At the ML-HSE06 level, trigonal Sr3O2Se (0001) (space group P-3m1) (from the bulk band edges) shows an ionization energy of 5.30 eV.

According to ML-r2SCAN+rVV10, monoclinic Ca2P2Se6 (001) (space group P21/c) (from the bulk band edges) has an ionization energy of 6.04 eV.

At the ML-HSE06 level, a (110)-oriented surface of tetragonal calcium osmium oxide (CaOs2O6) (space group P42/mnm) (from the bulk band edges) shows an ionization energy of 6.61 eV.

According to ML-HSE06, the (001) surface of CuGa3P2S2 (space group P-4m2) (from the bulk band edges) has an ionization energy of 5.44 eV.

According to ML-r2SCAN, a (100)-oriented surface of monoclinic ytterbium gadolinium lutetium oxide (YbGd14LuO24) (space group C2/m) (from the bulk band edges) has an ionization energy of 4.16 eV.

At the ML-HSE06 level, a (10-4)-oriented surface of monoclinic barium zinc tungsten fluoride (BaZnWF7) (space group P21/c) (from the bulk band edges) shows an ionization energy of 5.54 eV.

At the ML-r2SCAN+U level, a (111)-oriented surface of cubic potassium chromium fluoride (K3CrF6) (space group Fm-3m) (from the bulk band edges) shows an ionization energy of 4.72 eV.

According to ML-HSE06, the (100) surface of BaMgOS (space group Cmcm) (from the bulk band edges) has an ionization energy of 5.02 eV.

At the ML-HSE06 level, triclinic BiInO2F2 (010) (space group P-1) (from the bulk band edges) shows an ionization energy of 7.67 eV.

According to ML-r2SCAN+U, the (11-1) surface of Lu3BiTi4O14 (space group P21/c) (from the bulk band edges) has an ionization energy of 6.73 eV.

At the ML-r2SCAN level, the (117) surface of Rb8Hf4Te9Se3 (space group P4mm) (from the bulk band edges) shows an ionization energy of 4.11 eV.

At the ML-HSE06 level, a (103)-oriented surface of tetragonal calcium strontium sulfide (CaSr3S4) (space group P4/mmm) (from the bulk band edges) shows an ionization energy of 5.17 eV.

According to ML-HSE06, the (0001) surface of Ba4Mn3AmO12 (space group R-3m) (from the bulk band edges) has an ionization energy of 4.36 eV.

According to ML-r2SCAN, a (10-11)-oriented surface of rhombohedral actinium magnesium ruthenium oxide (Ac2MgRuO6) (space group R-3) (from the bulk band edges) has an ionization energy of 2.88 eV.

At the ML-r2SCAN+rVV10 level, a (31-42)-oriented surface of rhombohedral zinc beryllium sulfide (Zn3BeS4) (space group R3m) (from the bulk band edges) shows an ionization energy of 6.20 eV.

At the ML-HSE06 level, the (001) surface of ZnSb6O8(SO4)2 (space group P-1) (from the bulk band edges) shows an ionization energy of 6.99 eV.